Machine-learning estimates, not calculations

compound; theory; remark; work of separation [J/m²]
orthorhombic tantalum(V) nitride (110) on an orthorhombic InGaN₂(010) [wurtzite (10-10)] substrate; surrogate r²SCAN+rVV10; -; 2.51
cubic palladium(111) on a hexagonal molybdenum disulfide (0001) substrate; surrogate r²SCAN+rVV10; this method failed a lab check: work of separation; 1.49
monoclinic Ni₃Sn₄(20-1) on a hexagonal Ti₂AlC(0001) substrate; surrogate r²SCAN+rVV10; -; 3.69
trigonal ditantalum nitride (0001) on a rhombohedral bismuth(0001) substrate; surrogate r²SCAN+rVV10; -; 1.59
monoclinic Pd₇Se₂(10-1) on an orthorhombic indium phosphate (011) substrate; surrogate r²SCAN+rVV10; this method failed a lab check: work of separation; 1.18
P-3m1 Sc2C(01-11) on Fm-3m Pt(100); surrogate r²SCAN+rVV10; -; 4.64
tetragonal molybdenum dioxide (100) on a hexagonal Zr₅Si₃(10-10) substrate; surrogate r²SCAN+rVV10; -; 3.05
cubic vanadium(110) on an orthorhombic strontium indate (100) substrate; surrogate r²SCAN+rVV10; this method failed a lab check: work of separation; 4.25
tetragonal niobium arsenide (001) on a cubic molybdenum(110) substrate; surrogate r²SCAN+rVV10; -; 4.94
C-ended antiperovskite-type Ti₃AlC(111)/chromium(110) interface; surrogate r²SCAN+rVV10; this method has passed no lab check, and failed one on pairs that react; 4.72
cubic SmRh(111) on a rhombohedral molybdenum disulfide (0001) substrate; surrogate r²SCAN+rVV10; this method failed a lab check: work of separation; 1.55
tetragonal Ta₃B₂(110) on a monoclinic niobium diarsenide (10-1) substrate; surrogate r²SCAN+rVV10; -; 4.11